Machine-learning estimates, not calculations

Q: What does surrogate HSE06 give for As on Si's site next to interstitial Li in diamond cubic Si (Fd-3m)?
A: The pair binding energy at total charge +2 is -0.47 eV.

Task: estimate the ML-predicted HSE06 result for the C_O-V_Sn pair in rutile SnO2.
Answer: neutral complex dissociation energy 7.64 eV

Q: What does estimated HSE06 give for the Ti-on-Si substitution immediately neighbouring Te occupying one Si site in 4H-SiC?
A: The association energy for Te_Si(0) + Ti_Si(-1) → Te_Si–Ti_Si(-1) is 0.5 eV.

Q: What does ML-HSE06 give for interstitial Be next to interstitial Be in wurtzite GaN?
A: The fixed-charge binding energy (q = +2) is -0.2 eV.

Task: estimate the ML-estimated HSE06 result for a nearest-neighbor pair of a F_i interstitial and Sc replacing a Ti atom in anatase (TiO2).
Answer: binding energy (positive if they attract) (Sc_Ti(-1) + F_i(-1) → Sc_Ti–F_i(-2)) 0.11 eV

Q: What does ML-estimated HSE06 give for Fe on La's site next to interstitial O in rhombohedral LaAlO3?
A: The binding energy (positive if they attract) (Fermi level at the conduction band's bottom) is 0.18 eV.

Q: What does ML-HSE06 give for a nearest-neighbor pair of a tungsten atom occupying a zirconium site and a strontium atom occupying a zirconium site in monoclinic ZrO2?
A: The neutral binding energy is 4.99 eV.

Task: estimate the ML-estimated HSE06 result for Ge on C's site next to a vacancy of C in diamond.
Answer: association energy for Ge_C(0) + v_C(-2) → Ge_C–v_C(-2) 8.46 eV

Task: estimate the ML-estimated HSE06 result for the Y_Hf-K_i complex in baddeleyite-type HfO2.
Answer: binding energy of the +1 complex 0.18 eV

Task: estimate the ML-estimated HSE06 result for Zn on Ga's site next to Zr on Ga's site in zinc-blende GaP (F-43m).
Answer: equilibrium binding energy at mid-gap 0.43 eV

Task: estimate the ML-predicted HSE06 result for one Zr atom in place of a host Ga atom in the first coordination shell of Zn at a site normally held by Ga in zinc-blende GaAs.
Answer: pair binding energy at total charge 0 0.32 eV

Q: What does surrogate HSE06 give for substitutional O on the Si site and Ta occupying one Ge site on neighbouring sites in zinc-blende SiGe (an ordered alloy)?
A: The pair binding energy for a Fermi level at mid-gap is 1.16 eV.

Q: What does ML-predicted HSE06 give for C on O's site next to Nb on Be's site in wurtzite BeO (P63mc)?
A: The complex binding energy, C_O(+1) + Nb_Be(+2) → C_O–Nb_Be(+3) is 1.51 eV.

Task: estimate the ML-estimated HSE06 result for C on B's site next to Zr on B's site in bulk hexagonal BN.
Answer: binding energy of the +1 complex 0.86 eV

Q: What does surrogate HSE06 give for substitutional F on the As sublattice paired with a Sc_B substitution in zinc-blende BAs?
A: The energy released by the reaction F_As(-2) + Sc_B(0) → F_As–Sc_B(-2) is 2.12 eV.

Task: estimate the estimated HSE06 result for a S_Te substitution paired with a Li_i interstitial in zinc-blende ZnTe.
Answer: complex binding energy for total charge +1 0.06 eV

Task: estimate the ML-predicted HSE06 result for K on Sn's site next to Si on Sn's site in litharge-type SnO.
Answer: charge-neutral pair binding energy 0.43 eV

Q: What does estimated HSE06 give for Be on Ge's site next to interstitial H in diamond-cubic Ge?
A: The binding energy (positive if they attract) (between neutral defects) is 1.79 eV.

Q: What does ML-predicted HSE06 give for Mg on La's site next to P on O's site in hexagonal La2O3?
A: The energy gain upon Mg_La(-1) + P_O(+1) → Mg_La–P_O(0) is 1.07 eV.

Task: estimate the ML-HSE06 result for a nearest-neighbor pair of a F_i interstitial and substitutional B on the Mo sublattice in molybdenite (MoS2) (P63/mmc).
Answer: binding energy (attraction positive) for B_Mo(0) + F_i(-1) → B_Mo–F_i(-1) 0.59 eV

Q: What does estimated HSE06 give for a Co_i interstitial beside substitutional gallium on the aluminum sublattice in wurtzite AlN?
A: The complex binding energy with E_F at the conduction band's bottom is 0.37 eV.

Q: What does ML-HSE06 give for the nearest-neighbour pair of interstitial F and an extra Cl atom between lattice sites in α-Al2O3?
A: The neutral-state association energy is 2.65 eV.

Q: What does ML-predicted HSE06 give for C on O's site next to interstitial H in cuprite Cu2O?
A: The E_B (neutral) is 1.14 eV.

Task: estimate the ML-predicted HSE06 result for one Ca atom in place of a host Hf atom and Ga at a site normally held by Hf on neighbouring sites in Hf0.5Zr0.5O2 in hafnia's polar orthorhombic form, with Hf and Zr in alternate (001) planes.
Answer: neutral-state association energy 0.98 eV